Crystal	Space group	Functional	Interband imaginary permittivity ε″ at 5 eV
orthorhombic Y2ZnSnAu2Pd3	Amm2	ML-r²SCAN	6.9
hexagonal TiRhAl	P6_3/mmc	ML-r²SCAN	8.3
monoclinic Al8NiAg2	C2/m	ML-r²SCAN	3.8
SrCaGa	C2/m	ML-r²SCAN	3.8
Ca3Pd4Ga4	Immm	ML-r²SCAN	4.6
tetragonal TiMo14Sn	P4/mmm	ML-r²SCAN	16
cubic PtCuAu6	Fm-3m	ML-r²SCAN	5.0
tetragonal ZrSiO	P4/nmm	ML-r²SCAN	9
orthorhombic Sc6Mg5Mn	Cmmm	ML-r²SCAN	5.8
orthorhombic Ag2Au6Zn	Pccm	ML-r²SCAN	4.4
tetragonal GaTiIn4ZnAl	P4/mmm	ML-r²SCAN	4.4
AcYCu10	Pmmm	ML-r²SCAN	6.1